Approximate values: calculated results with some random noise added.

Q: What is the approximate r2SCAN with HSE06 band edges n-type Schottky barrier height for a Sr contact on AlGaN<sub>2</sub>(0001) (remark: this method failed its lab check)? A: about -0.08 eV.
As for N at the O position in rhombohedral lanthanum aluminate (R-3c), the metastable (+/0) defect level above the top of the valence band with approximate DFT (r2SCAN) comes out at about 1.08 eV.
Going by approximate r2SCAN+rVV10 with HSE06 band edges, the n-type Schottky barrier height for the single-layer MoTe<sub>2</sub>/PtTe<sub>2</sub> interface (remark: this method failed a lab check: a barrier's change between two contacts, against spectra) should be 0.69 eV.
As for a native O interstitial in monoclinic zirconia (P2<sub>1</sub>/c), the metastable (+/0) defect level below the bottom of the conduction band with approximate hybrid DFT (HSE06) comes out at about 4.0 eV.
For the Si–vacancy pair moving on the Nb sublattice in bcc niobium, we find the approximate DFT (r2SCAN) highest TS energy among impurity hops to be about 0.85 eV.
Q: What is the approximate hybrid DFT (HSE06) energy of segregation to the interface from within Al<sub>0.25</sub>Ga<sub>0.75</sub>N for Al<sub>0.25</sub>Ga<sub>0.75</sub>N on (0001) GaN with S substitution for N at the interface (areal density 2.85 × 10¹⁴ cm⁻²)? A: about -0.10 eV.
Based on approximate hybrid DFT (HSE06), the dopant segregation energy (interface minus Si bulk) for Cu (interstitial) at the boundary between the Si<sub>0.5</sub>Ge<sub>0.5</sub> layer and the underlying Si(111) (areal density 1.95 × 10¹⁴ cm⁻²) (remark: another sort of site lies lower; the alloy is an ordered stand-in) is estimated at -0.03 eV.
If approximate DFT (r2SCAN) is used for migration of the Cu interstitial in monoclinic hafnium oxide (singly positive), the resulting migration barrier in the (1 0 0) plane is about 2.2 eV.
Question: For a Ge–vacancy defect pair (Ge<sub>La</sub>–V<sub>La</sub>) in hexagonal lanthanum oxide (P-3m1) (remark: the host may rearrange around Ge_La–v_La(-4); Ge_La–v_La(-4) may not be converged; Ge_La–v_La can rearrange into a lower defect), what is the binding energy (Ge<sub>La</sub><sup>-</sup> + V<sub>La</sub><sup>3-</sup> → (Ge<sub>La</sub>–V<sub>La</sub>)<sup>4-</sup>, positive = bound) in approximate DFT (r2SCAN)? Answer: 0.59 eV.
Property: energy of segregation to the interface from within InP; system: Fe replacing Al or In at the interface of In<sub>0.5</sub>Al<sub>0.5</sub>As grown on InP(001) (areal density 1.43 × 10¹⁴ cm⁻²); approximate DFT (r2SCAN) value: about -0.1 eV.
Question: For a vacancy of Si next to interstitial H in Si2N2O (Cmc21) (remark: the host may rearrange around v_Si–H_i(0); v_Si–H_i(0) may not be converged; v_Si can rearrange into a lower defect), what is the binding energy (neutral defects, positive = bound) in approximate hybrid DFT (HSE06)? Answer: 4.9 eV.
Method: approximate hybrid DFT (HSE06); property: (−/2−) defect level below the bottom of the conduction band; structure: a Ge–vacancy defect pair (Ge<sub>Ga</sub>–V<sub>Ga</sub>) in hexagonal gallium nitride; value: about 1.33 eV.
System: a largely disordered Au<sub>3</sub>Zr gate electrode on a-ZrO<sub>2</sub>, with 2 O/nm² at the interface (remark: a learned potential made the glass); functional: approximate DFT (r2SCAN); unrelaxed work of separation: about 3.17 J/m².
As for the Si<sub>0.5</sub>Ge<sub>0.5</sub>/Si(110) interface (remark: the alloy is an ordered stand-in), the ΔE<sub>c</sub> (Si<sub>0.5</sub>Ge<sub>0.5</sub> relative to Si) with approximate hybrid DFT (HSE06) comes out at about -0.12 eV.
With the approximate hybrid DFT (HSE06) functional, the energy of segregation to the interface from within GaN for Mn in place of Al or Ga at the interface of Al0.25Ga0.75N on GaN(0001) (2.85×10¹⁴ per cm²) works out to -0.02 eV.
For F on O's site next to Si on In's site in bixbyite In2O3 (Ia-3), we find the approximate DFT (r2SCAN) lowest energy found relative to the nearest-neighbour configuration for defects 4.28 Å apart in charge state +2 to be 0.69 eV.
This section concerns Zr migration by the vacancy mechanism in GaAs (F-43m, zinc-blende, on Ga's site, paired with a vacancy of Ga, charge -2), whose highest TS energy among impurity hops in approximate DFT (r2SCAN) is about 0.12 eV.
Q: What is the approximate HSE06+SOC ΔE<sub>c</sub> (second layer relative to the first layer) for the junction between CdS<sub>0.0625</sub>Se<sub>0.9375</sub> and ZnTe on a (001) ZnTe substrate? A: about 1.5 eV.
